Machine-learning estimates, not calculations

Task: estimate the ML-r²SCAN+rVV10 result for Fm-3m YB12(110) on Pnma YF3(010) (remark: this method failed a lab check: work of separation).
Answer: work of separation 0.6 J/m²

Q: What does ML-r²SCAN+rVV10 give for Pna21 BiInO3(100) on Cmcm DyCl3(010)?
A: The work of separation is 0.4 J/m².

Task: estimate the ML-r²SCAN+rVV10 result for Pn-3m Cu2O(110) on P63/mmc Na3P(0001).
Answer: work of separation 2.1 J/m²

Task: estimate the ML-r²SCAN+rVV10 result for α-V3S(101) on rutile-type RuO2(101).
Answer: work of separation 4.4 J/m²

Q: What does ML-r²SCAN+rVV10 give for hexagonal TiB2(10-11) on tetragonal Sn(101)?
A: The work of separation is 2 J/m².

Task: estimate the ML-r²SCAN+rVV10 result for the Co(0001)/corundum-structured Ga2O3(11−20) interface (remark: this method failed a lab check: a work of adhesion's change between two substrates).
Answer: work of separation 1.6 J/m²

Q: What does ML-r²SCAN+rVV10 give for face-centered cubic Al(111) on orthorhombic CaBr2(110) (remark: this method failed a lab check: work of separation)?
A: The work of separation is 0.2 J/m².

Task: estimate the ML-r²SCAN+rVV10 result for CuAu-type NbIr(110) on monoclinic Sr2Ru3O10(100).
Answer: work of separation 3 J/m²

Q: What does ML-r²SCAN+rVV10 give for tetragonal Zr3Te(101) on α-Ga(111)?
A: The work of separation is 2.6 J/m².

Task: estimate the ML-r²SCAN+rVV10 result for hexagonal NbB2(10-11) on cubic Li2Te(110) (remark: this method failed a lab check: work of separation).
Answer: work of separation 0.8 J/m²

Task: estimate the ML-r²SCAN+rVV10 result for cubic AgBr(100) on tetragonal Cu2CdSnS4(001).
Answer: work of separation 0.5 J/m²

Task: estimate the ML-r²SCAN+rVV10 result for orthorhombic TiSi(001) on rhombohedral RbLaO2(0001) (remark: this method failed a lab check: work of separation).
Answer: work of separation 0.5 J/m²

Task: estimate the ML-r²SCAN+rVV10 result for Pm-3m TmTl(100) on Pnma K2SO4(001) (remark: this method failed a lab check: work of separation).
Answer: work of separation 0.7 J/m²

Q: What does ML-r²SCAN+rVV10 give for Fm-3m ZrN(100) on Im-3m Ta(110)?
A: The work of separation is 3.4 J/m².

Q: What does ML-r²SCAN+rVV10 give for hexagonal Tm(10-11) on hexagonal Nb4AlC3(0001)?
A: The work of separation is 3.3 J/m².

Q: What does ML-r²SCAN+rVV10 give for the Ce(001)/β-silicon nitride-structured Si3N4(10−10) interface (remark: this method failed its lab check)?
A: The work of separation is 2.6 J/m².